Predictions of a model fitted to DFT for known or invented materials

According to ML-r2SCAN+rVV10, ordered Ba0.5Sr0.5Ge2 (Pm) has an elastic stiffness constant C66 of 26.7 GPa.

According to ML-r2SCAN meta-GGA, Ca2YMgO (P4/mmm) has an atomisation energy per atom of 3.85 eV/atom.

At the ML-r2SCAN meta-GGA level, La2CuCoO6 (R-3) (at a temperature of 300 K) shows a lattice thermal conductivity κl in the c direction of 2.84 W/(m K).

According to ML-r2SCAN+U, Nd2HfMn3Sn2O15 (Cmmm) has a vibrational Helmholtz energy A_vib at 100 K of 68.0 meV per atom.

At the ML-r2SCAN meta-GGA level, La2Pd3ZnAs4 (P-4m2) shows an interband ε2 at 2 eV of 15.8.

At the ML-r2SCAN meta-GGA level, CdCuSiO4 (P4122) shows a largest longitudinal piezoelectric stress constant of 0.06 C/m².

According to ML-r2SCAN+rVV10, amorphous As25Zr75 (remark: a learned potential made the glass) has a mean nearest-neighbour bond distance of 3.067 Å.

According to ML-HSE06 hybrid DFT, Li3Mg(SiO3)(PO4) (P-1) has a magnetic moment per atom of 0.000 Bohr magnetons per atom.

According to ML-r2SCAN+rVV10, TiMo2Se4S2 (P3m1) has an interband ε2 at 0.5 eV of 0.86.

At the ML-r2SCAN meta-GGA level, KTlRe2O8 (P-1) shows an elastic stiffness constant C66 of 9.7 GPa.

According to ML-r2SCAN meta-GGA, Hf2AlSi2 (Immm) has a reflectance at a wavelength of 633 nm of 52.8 %.

At the ML-r2SCAN+rVV10 level, Ti4H6CuN8 (P21/c) shows a density of states effective mass for electrons of 4.1 m₀.